Estimated by a model fitted to DFT

At the ML-predicted r²SCAN+rVV10 level, a Ni₃Se₂(011̄2) [R32]/Ni₃Ge(110) [Pm3̄m] stack shows a separation work of 2.4 J/m2.
At the ML-predicted r²SCAN+rVV10 level, a Ba₃P₄(110) [Fdd2]/YCuO₂(112̄0) [P6₃/mmc] stack shows a separation work of 1.3 J/m2.
At the ML-predicted r²SCAN+rVV10 level, a Cr(100) [Im3̄m]/Bi(011̄5) [R3̄m] stack shows a separation work of 1.7 J/m2.
At the ML-predicted r²SCAN+rVV10 level, a Ga₂AsP(001) [P4̄m2] [zincblende (100)]/Bi₂O₃(101̄) [P2₁/c] stack shows a separation work of 0.8 J/m2.
At the ML-predicted r²SCAN+rVV10 level, a Mo₃Te₄(101̄1) [R3̄]/BeSe(110) [F4̄3m] stack (remark: this method failed a lab check: work of separation) shows a separation work of 0.3 J/m2.
At the ML-predicted r²SCAN+rVV10 level, an Y₂C₃(110) [I4̄3d]/CuInSe₂(110) [I4̄2d] stack (remark: this method failed a lab check: work of separation) shows a separation work of 2 J/m2.
At the ML-predicted r²SCAN+rVV10 level, Pnma PdSi(011) on Pnma ZrGe(001) shows a separation work of 2 J/m2.
According to ML-predicted r²SCAN+rVV10, a CrO₂(110) [P4₂/mnm]/As₂Se₃(010) [P2₁/c] stack (remark: this method failed a lab check: work of separation) has a separation work of 0.7 J/m2.
At the ML-predicted r²SCAN+rVV10 level, an Au(111) [Fm3̄m]/SrSi₆N₈(110) [Imm2] stack (remark: this method failed a lab check: work of separation) shows a separation work of 2 J/m2.
At the ML-predicted r²SCAN+rVV10 level, I4/mcm Zr2Ni(110) on I4/mmm Mn3Ga(001) shows a separation work of 3.5 J/m2.
At the ML-predicted r²SCAN+rVV10 level, a Co₂AlSi₂(112̄0) [P3̄m1]/Ni(111) [Fm3̄m] stack shows a separation work of 4.3 J/m2.
At the ML-predicted r²SCAN+rVV10 level, a Nb₃Si₂(111) [P4/mbm]/Hf₃Te₂(001) [I4/mmm] stack shows a separation work of 1.1 J/m2.
According to ML-predicted r²SCAN+rVV10, a LaRu₂(111) [Fd3̄m]/TiSi₂(010) [Fddd] stack has a separation work of 3.5 J/m2.
At the ML-predicted r²SCAN+rVV10 level, 4H SiC(0001)A on Imma MgB7(001) shows a separation work of 3.5 J/m2.
According to ML-predicted r²SCAN+rVV10, a NbP(101) [I4₁md]/CsBr(110) [Pm3̄m] stack (remark: this method failed a lab check: work of separation) has a separation work of 0.6 J/m2.
According to ML-predicted r²SCAN+rVV10, a Hf₃Te₂(001) [I4/mmm]/YB₄(001) [P4/mbm] stack has a separation work of 1.1 J/m2.